# Output of a DFT surrogate for materials that may not exist (not calculations)

When orthorhombic strontium calcium antimonide (Sr9Ca3Sb8) (Pnma) is calculated with ML-r2SCAN+rVV10 and HSE06, the maximum polar LO phonon wavenumber is 205 cm⁻¹. We ran ML-r2SCAN meta-GGA on tetragonal FeRh4In3 intermetallic (P4/mmm) and found that its imaginary permittivity ε″ at 633 nm is 22.2. When Tm on Zn's site in MgZn2S3 (Cc) (in the growth that favours it most) is calculated with ML-r2SCAN+rVV10 with HSE06 band edges (remark: further charges may be stable), the formation energy (charge -1, Fermi level at VBM) is 6.11 eV. We ran ML-r2SCAN meta-GGA on monoclinic Ag2CdS3SeSi (Cm) and found that its largest longitudinal piezoelectric charge coefficient is 8.2 pC/N. When hexagonal Au3CoEu3Pd12Pt8Y9 (P-62m) is calculated with ML-r2SCAN meta-GGA, the interband ε2 at 1 eV is 30.9. When tetragonal NbNiRhGa intermetallic (I-4m2) is calculated with ML-r2SCAN meta-GGA, the magnetic moment per atom is 0.164 μB/atom. We ran ML-r2SCAN+rVV10 with HSE06 band edges on a film of titanium trialuminide (001) on gallium antimonide (110) (remark: this method failed a lab check) and found that its p-type barrier height is 0.18 eV. When SnIrSe4 (C2/m) is calculated with ML-r2SCAN+rVV10, the total solar absorptance of an opaque surface is 63.5 %. We ran ML-r2SCAN+rVV10 on rhombohedral thulium magnesium phosphide (TmMg3P3) (R-3) and found that its E(VB) − E(VB−1) is 0.110 eV. We ran ML-r2SCAN meta-GGA on tetragonal TaAgRhPt intermetallic (I-4m2) and found that its interband ε2 at 0.5 eV is 6.0. We ran ML-r2SCAN meta-GGA on LaPdAgSn2 (P4/nmm) and found that its R(450 nm) is 44.2 %. When TlErS2(0001) grown on magnesium pyrovanadate (010) is calculated with ML-r2SCAN+rVV10, the d_min (film–substrate) is 2.93 Å. We ran ML-r2SCAN+rVV10 on O20H12LiSe8Pd (P-1) and found that its bulk modulus is 23 GPa. When orthorhombic As4O13Y2(010) (C2221) is calculated with ML-r2SCAN meta-GGA, the estimated surface bandgap Eg is 3.75 eV. When orthorhombic rubidium potassium oxide (RbKO) (Cmce) is calculated with ML-r2SCAN+rVV10 shifted to the HSE06 gap, the long-wavelength index of refraction is 1.75. We ran ML-r2SCAN+U on triclinic Ni2O24P6Ti3Zn (P1) and found that its Ranganathan–Ostoja-Starzewski anisotropy index is 0.263.